Estimates, from a fitted model

Columns: ML-estimated bandgap [electronvolts]; ML-estimated Young's modulus [GPa]; ML-estimated highest optical mode frequency [cm⁻¹]; ML-estimated Debye temperature [K]; ML-estimated linear thermal expansion coefficient [ppm/°C]
TmAgSe2 is 1.8 63 189 199 12.7
Eu3In2As4 is 0.29 71 199 219 12.9
Eu0.2Lu1.8Si2O7 is 5.5 188 1089 474 3.4
Li0.52Zn0.5Ge1.48Ga0.5N3 is 3.4 222 841 595 5.9
In0.85Ga0.15P is 1.6 90 348 316 5.1
Na0.04Ag0.96AlO2 is 3.4 163 740 456 7.7
Ca5TaN5 is 2.1 123 762 435 11.2
CaNiSO is 1.3 89 580 338 13.1
P2_1/c Yb1.2Lu0.8MnNiO6 is 1.5 206 657 427 9.7
B0.2Ga0.8N is 3.9 313 928 677 4.7
ClOSc is 5.7 71 604 358 11.8
LiCl0.75Br0.25 is 8.2 47.5 231 351 45.0
P2_1/c Na3As6.65P0.35 is 1.4 29.7 369 213 25.9
CsFeO2 is 3.1 64 708 283 14.6
BiZnPO is 0.75 65 576 205 13.3
Cs2MgSi3Se8 is 2.9 24.4 522 163 21.0
Ba0.33Ge0.67Se is 1.6 43.2 229 204 15.5
LiAlS2 (lithium aluminum disulfide) is 4.8 60 466 420 9.0
In2S1.61Se1.39 is 1.9 39.6 335 196 11.6
Fm-3m K1.88Rb0.12NaScI6 is 2.7 17.2 218 129 33.2
Tl3Sb2RhSe7 is 0.8 34.1 236 145 17.7
Gd3.35Sc0.65S6 is 1.9 91 348 289 12.2
Cs3Bi1.64Sb0.36Cl9 is 3.0 18.8 303 144 34.9
Sr0.73Cs0.27Fe2Te3 is 0.16 34.1 257 165 18.3
SiS0.94Se0.06O is 5.2 44.6 1036 350 9.2
As0.74Ga0.4In0.6P0.26 is 1.0 88 338 284 6.1
Mo0.39Hf0.61S2 is 1.0 70 388 250 10.8
ZrSeS0.2O0.8 is 2.1 114 550 330 8.6
Sr2Ta2Nb2Ga2O15 is 3.8 148 939 415 6.0
BrHf0.94NTi0.06 is 2.4 71 683 219 12.8
CsInCO3F is 4.7 62 1519 281 17.2
Cs0.05K0.95AlTe2 is 2.6 28.1 340 165 28.4